Estimated by a model fitted to DFT

{"compound": "TaN", "system": "Au_N–V_N complex, WC-type", "method": "estimated r2SCAN", "migration enthalpy [eV]": 4.95}
{"compound": "LiTaO3", "space_group": "R3c", "system": "Si hopping via vacancies, rhombohedral, on O's site, paired with a vacancy of O, charge -2", "method": "ML-predicted r2SCAN", "long-range migration barrier [eV]": 3.75}
{"compound": "α-quartz SiO2", "system": "N_O–V_O complex [+3]", "method": "estimated r2SCAN", "energy barrier for diffusion (excluding formation) [eV]": 3.24}
{"compound": "SnO", "system": "mobile interstitial Fe carrying total charge +1, tetragonal", "method": "estimated r2SCAN", "long-range migration barrier [eV]": 0.56}
{"compound": "SiC", "space_group": "F-43m", "system": "vacancy-mediated tungsten diffusion, 3C, on Si's site, paired with a vacancy of Si, charge -2", "method": "ML-predicted r2SCAN", "migration barrier [eV]": 4.22}
{"compound": "HfZrO4", "system": "Ar_i carrying total charge 0, ordered ferroelectric", "method": "ML-predicted r2SCAN", "activation energy for migration [eV]": 1.5}
{"compound": "La2O3", "space_group": "P-3m1", "system": "Co migration by the interstitial mechanism, hexagonal, charge +2", "method": "ML-r2SCAN", "long-range migration barrier [eV]": 1.11}
{"compound": "Y2O3", "system": "interstitially diffusing Nb in the +2 charge state, bixbyite", "method": "ML-predicted HSE06", "migration energy [eV]": 2.33}
{"compound": "HfSiO4", "space_group": "I41/amd", "system": "phosphorus migration by the vacancy mechanism, zircon-type, on O's site, paired with a vacancy of O, charge -1", "method": "ML-estimated r2SCAN", "diffusion barrier [eV]": 4.04}
{"compound": "WS2", "system": "Ge atom at an interstitial site in the +2 charge state, bulk 2H", "method": "ML-predicted HSE06", "kinetic barrier to long-range diffusion [eV]": 1.43}
{"compound": "quartz-type GeO2", "system": "interstitial C atoms with charge +2", "method": "ML-estimated r2SCAN", "migration barrier [eV]": 1.32}
{"compound": "CdTe", "space_group": "F-43m", "system": "vacancy-mediated S diffusion, zinc-blende, on Te's site, paired with a vacancy of Te, charge -2", "method": "surrogate HSE06", "migration barrier [eV]": 1.92}
{"compound": "CaF2", "system": "Ga atom at an interstitial site in charge state +1, fluorite-type", "method": "ML-predicted HSE06", "activation energy for migration [eV]": 1.21}
{"compound": "GaN", "space_group": "P63mc", "system": "0 state of Mo_Ga + V_Ga complex, wurtzite", "method": "ML-predicted r2SCAN", "migration energy [eV]": 2.84}
{"compound": "zinc-blende GaP", "system": "Ga-site Sb with an adjacent Ga vacancy in the -1 charge state", "method": "estimated r2SCAN", "rate-limiting migration barrier [eV]": 2.35}
{"compound": "bulk hexagonal BN", "system": "Sr on interstitial sites [+2]", "method": "ML-r2SCAN", "migration energy [eV]": 0.49}
{"compound": "InP", "space_group": "F-43m", "system": "Au migration by the interstitial mechanism, zinc-blende, charge -1", "method": "estimated HSE06", "energy barrier for diffusion (excluding formation) [eV]": 0.79}
{"compound": "BeO", "space_group": "P63mc", "system": "interstitial S atoms in charge state -2, wurtzite", "method": "ML-estimated r2SCAN", "kinetic barrier to long-range diffusion [eV]": 2.28}
{"compound": "SnO2", "system": "Pt(i) in charge state 0, rutile", "method": "estimated r2SCAN", "migration energy [eV]": 0.83}
{"compound": "anatase TiO2", "system": "diffusing Y interstitials with charge +3", "method": "ML-estimated HSE06", "kinetic barrier to long-range diffusion [eV]": 1.33}
{"compound": "CoSi2", "system": "Fe_Si-V_Si pair, fluorite-type", "method": "ML-r2SCAN", "activation energy for migration [eV]": 1.85}
{"compound": "AlAs", "space_group": "F-43m", "system": "Re_Al + V_Al complex with charge +1, zinc-blende", "method": "ML-r2SCAN", "migration barrier [eV]": 2.27}
{"compound": "ZnO", "space_group": "P63mc", "system": "interstitial Fe atom in the +2 charge state, wurtzite", "method": "ML-predicted HSE06", "activation energy for migration [eV]": 0.89}
{"compound": "ZnSe", "space_group": "F-43m", "system": "Zr_Zn bound to a nearest-neighbour Zn vacancy carrying total charge -2, zinc-blende", "method": "ML-predicted HSE06", "rate-limiting migration barrier [eV]": 1.7}